1. GaF₃(01-12)/SrWO₄(101) interface: ML-r²SCAN+rVV10 with HSE06 band edges barrier height for holes going from GaF₃ to SrWO₄ -4.5 eV
2. LaGaO₃(100)/GaSe(0001) [P6₃/mmc] interface: ML-r²SCAN+rVV10 with HSE06 band edges barrier height for holes going from LaGaO₃ to GaSe -1.9 eV
3. BAs(110)/hexagonal CdSe(0001)A interface: ML-r²SCAN+rVV10 with HSE06 band edges barrier height for holes going from BAs to CdSe 0.8 eV
4. ferroelectric orthorhombic HfO₂(210)/LiBr(100) interface: ML-r²SCAN+rVV10 with HSE06 band edges barrier height for holes going from HfO₂ to LiBr -0.9 eV
5. BaZrO₃(100)/orthorhombic perovskite BaTiO₃(010) interface, fit 3: ML-r²SCAN+rVV10 with HSE06 band edges barrier height for holes going from BaZrO₃ to BaTiO₃ 0.5 eV
6. CaHBr(001)/orthorhombic perovskite BaTiO₃(100) interface: ML-r²SCAN+rVV10 with HSE06 band edges barrier height for holes going from CaHBr to BaTiO₃ -0.5 eV
7. CaHCl(001)/Ga₂AsP(112) [zincblende (110)] interface, fit 4: ML-r²SCAN+rVV10 with HSE06 band edges barrier height for holes going from CaHCl to Ga₂AsP -2.0 eV
8. MnF₂(100)/Bi₂O₂Se(112) interface: ML-r²SCAN+rVV10 with HSE06 band edges barrier height for holes going from MnF₂ to Bi₂O₂Se -1.1 eV
9. Ca₂SnO₄(010)/AlGa₃N₄(010) [wurtzite (11-20)] interface: ML-r²SCAN+rVV10 with HSE06 band edges barrier height for holes going from Ca₂SnO₄ to AlGa₃N₄ -1.4 eV
10. F-43m ZnS(110) on C2/m Ca3V2O8(11-2): ML-r²SCAN+rVV10 with HSE06 band edges barrier height for holes going from ZnS to Ca₃V₂O₈ 2.1 eV
11. PbO(100)/Mg₂PN₃(100) interface: ML-r²SCAN+rVV10 with HSE06 band edges barrier height for holes going from PbO to Mg₂PN₃ -1.1 eV
12. Ba₂ZnO₃(001)/BP(111)B interface: ML-r²SCAN+rVV10 with HSE06 band edges barrier height for holes going from Ba₂ZnO₃ to BP -2.7 eV
13. ZnSnP₂(110)/Ca₃BiN(110) interface: ML-r²SCAN+rVV10 with HSE06 band edges barrier height for holes going from ZnSnP₂ to Ca₃BiN -1.1 eV
14. P-3m1 Ge2Sb2Te5(0001) on Cmcm Al2TiO5(011): ML-r²SCAN+rVV10 with HSE06 band edges barrier height for holes going from Ge₂Sb₂Te₅ to Al₂TiO₅ 3.1 eV
15. MgF₂(100)/CdZnTe₂(100) [zincblende (110)] interface, fit 3: ML-r²SCAN+rVV10 with HSE06 band edges barrier height for holes going from MgF₂ to CdZnTe₂ -6.0 eV
16. Li₂Se(111)/Rb₂CaH₄(001) interface: ML-r²SCAN+rVV10 with HSE06 band edges barrier height for holes going from Li₂Se to Rb₂CaH₄ 0.9 eV
17. Li₂Se(110)/cubic GeTe(100) interface: ML-r²SCAN+rVV10 with HSE06 band edges barrier height for holes going from Li₂Se to GeTe -2.0 eV
18. As₂Te₃(100)/SnO₂(110) interface: ML-r²SCAN+rVV10 with HSE06 band edges barrier height for holes going from As₂Te₃ to SnO₂ 3.0 eV
19. tetragonal BaTiO₃(110)/trigonal GeO₂(10-10) interface: ML-r²SCAN+rVV10 with HSE06 band edges barrier height for holes going from BaTiO₃ to GeO₂ 1.5 eV
20. R-3m RbHoS2(10-14) on Fd-3m C(110): ML-r²SCAN+rVV10 with HSE06 band edges (remark: 4f levels left out) barrier height for holes going from RbHoS₂ to C -0.3 eV
21. BeO₂H₂(011)/Bi₂MgO₆(100) interface: ML-r²SCAN+rVV10 with HSE06 band edges barrier height for holes going from BeO₂H₂ to Bi₂MgO₆ -0.5 eV
22. InBO₃(10-11)/TiS₂(0001) interface: ML-r²SCAN+rVV10 with HSE06 band edges barrier height for holes going from InBO₃ to TiS₂ -1.5 eV
23. Ba₂ZrO₄(110)/MoO₃(100) interface: ML-r²SCAN+rVV10 with HSE06 band edges barrier height for holes going from Ba₂ZrO₄ to MoO₃ 2.3 eV
24. Cu₂CdSnS₄(103)/KrF₂(112) interface: ML-r²SCAN+rVV10 with HSE06 band edges barrier height for holes going from Cu₂CdSnS₄ to KrF₂ 2.6 eV
25. Sr₂Ta₂O₇(010)/cubic ZnS(100) interface, fit 2: ML-r²SCAN+rVV10 with HSE06 band edges barrier height for holes going from Sr₂Ta₂O₇ to ZnS -2.3 eV
26. tetragonal PbTiO₃(100)/Rb₂TeCl₆(111) interface, fit 2: ML-r²SCAN+rVV10 with HSE06 band edges barrier height for holes going from PbTiO₃ to Rb₂TeCl₆ 1.1 eV
27. Mg₂V₂O₇(001)/SiC₂N₄(111) interface: ML-r²SCAN+rVV10 with HSE06 band edges barrier height for holes going from Mg₂V₂O₇ to SiC₂N₄ -1.7 eV
28. B₆As(10-11)/cubic HfO₂(111) interface: ML-r²SCAN+rVV10 with HSE06 band edges barrier height for holes going from B₆As to HfO₂ 1.9 eV
29. CsCl(110)/CrSBr(001) interface, fit 2: ML-r²SCAN+rVV10 with HSE06 band edges barrier height for holes going from CsCl to CrSBr 0.2 eV
30. PbO(100)/Si(100) interface, fit 2: ML-r²SCAN+rVV10 with HSE06 band edges barrier height for holes going from PbO to Si -1.1 eV
31. RbAu(110)/Ba₂BiSbO₆(10-14) interface: ML-r²SCAN+rVV10 with HSE06 band edges barrier height for holes going from RbAu to Ba₂BiSbO₆ 1.3 eV
32. SrSi₆N₈(100)/cubic CsPbBr₃(110) interface: ML-r²SCAN+rVV10 with HSE06 band edges barrier height for holes going from SrSi₆N₈ to CsPbBr₃ -2.0 eV